Q: What does ML-HSE06 with spin–orbit coupling give for the Zn₀.₅₆₂₅Mg₀.₄₃₇₅Se₀.₉₃₇₅Te₀.₀₆₂₅/InP interface on a (001) InP substrate (remark: this method failed a lab check)?
A: The conduction-band offset (InP minus Zn₀.₅₆₂₅Mg₀.₄₃₇₅Se₀.₉₃₇₅Te₀.₀₆₂₅) is -0.49 eV.

Q: What does ML-HSE06 with spin–orbit coupling give for AlP/Al0.75Ga0.25As0.6875P0.3125 on GaAs(001) (remark: this method failed a lab check)?
A: The conduction-band offset (Al₀.₇₅Ga₀.₂₅As₀.₆₈₇₅P₀.₃₁₂₅ minus AlP) is 0.42 eV.

Q: What does ML-HSE06 with spin–orbit coupling give for the HgₓCd₁₋ₓSe (x = 0.5625)/CdSe₁₋ₓTeₓ (x = 0.375) interface on a (001) Zn₀.₇₅Cd₀.₂₅Te substrate (remark: this method failed a lab check)?
A: The conduction-band offset (CdSe₀.₆₂₅Te₀.₃₇₅ minus Hg₀.₅₆₂₅Cd₀.₄₃₇₅Se) is 0.83 eV.

Q: What does ML-HSE06 with spin–orbit coupling give for the GaAs₁₋ₓSbₓ (x = 0.25)/AlAs interface on a (001) In₀.₇₅Al₀.₂₅As substrate (remark: this method failed a lab check)?
A: The conduction-band offset (AlAs minus GaAs₀.₇₅Sb₀.₂₅) is 0.40 eV.

Task: estimate the ML-HSE06 with spin–orbit coupling result for In0.125Al0.875As/InAs on InP(001) (remark: this method failed a lab check).
Answer: conduction-band offset (InAs minus In₀.₁₂₅Al₀.₈₇₅As) -0.90 eV

Q: What does ML-HSE06 with spin–orbit coupling give for the GaSb/Zn₀.₂₅Mg₀.₇₅Se₀.₇₅Te₀.₂₅ interface on a (001) MgS₀.₀₆₂₅Se₀.₉₃₇₅ substrate (remark: this method failed a lab check)?
A: The conduction-band offset (Zn₀.₂₅Mg₀.₇₅Se₀.₇₅Te₀.₂₅ minus GaSb) is 0.01 eV.

Q: What does ML-HSE06 with spin–orbit coupling give for the Zn₀.₇₅Mg₀.₂₅S₀.₀₆₂₅Te₀.₉₃₇₅/InₓGa₁₋ₓAs (x = 0.8125) interface on a (001) InAs substrate (remark: this method failed a lab check)?
A: The conduction-band offset (In₀.₈₁₂₅Ga₀.₁₈₇₅As minus Zn₀.₇₅Mg₀.₂₅S₀.₀₆₂₅Te₀.₉₃₇₅) is -1.50 eV.

Q: What does ML-HSE06 with spin–orbit coupling give for the Si₁₋ₓGeₓ (x = 0.4375)/Si₁₋ₓGeₓ (x = 0.09375) interface on a (001) Si₀.₇₅Ge₀.₂₅ substrate (remark: this method failed a lab check)?
A: The conduction-band offset (Si₀.₉₀₆₂₅Ge₀.₀₉₃₇₅ minus Si₀.₅₆₂₅Ge₀.₄₃₇₅) is -0.23 eV.

Q: What does ML-HSE06 with spin–orbit coupling give for the InₓAl₁₋ₓAs (x = 0.5)/GaSb interface on a (001) InP substrate (remark: this method failed a lab check)?
A: The conduction-band offset (GaSb minus In₀.₅Al₀.₅As) is 0.38 eV.

Task: estimate the ML-HSE06 with spin–orbit coupling result for the InₓGa₁₋ₓAs (x = 0.1875)/Al₀.₈₁₂₅Ga₀.₁₈₇₅As₀.₃₁₂₅P₀.₆₈₇₅ interface on a (001) GaAs substrate (remark: this method failed a lab check).
Answer: conduction-band offset (Al₀.₈₁₂₅Ga₀.₁₈₇₅As₀.₃₁₂₅P₀.₆₈₇₅ minus In₀.₁₈₇₅Ga₀.₈₁₂₅As) 0.08 eV

Task: estimate the ML-HSE06 with spin–orbit coupling result for the In₀.₆₈₇₅Ga₀.₃₁₂₅As₀.₃₁₂₅P₀.₆₈₇₅/Al₀.₅₆₂₅Ga₀.₄₃₇₅As₀.₆₈₇₅P₀.₃₁₂₅ interface on a (110) GaAs₀.₅P₀.₅ substrate (remark: this method failed a lab check).
Answer: conduction-band offset (Al₀.₅₆₂₅Ga₀.₄₃₇₅As₀.₆₈₇₅P₀.₃₁₂₅ minus In₀.₆₈₇₅Ga₀.₃₁₂₅As₀.₃₁₂₅P₀.₆₈₇₅) 0.30 eV

Q: What does ML-HSE06 with spin–orbit coupling give for the InₓGa₁₋ₓAs (x = 0.75)/InAs₁₋ₓPₓ (x = 0.5) interface on a (001) AlP substrate (remark: this method failed a lab check)?
A: The conduction-band offset (InAs₀.₅P₀.₅ minus In₀.₇₅Ga₀.₂₅As) is 0.06 eV.